Machine-learning estimates, not calculations

Q: What does estimated HSE06 give for I on O's site next to La on Al's site in α-Al2O3 [R-3c]?
A: The complex binding energy (isolated defects minus complex) for neutral pair from neutral constituents is 0.94 eV.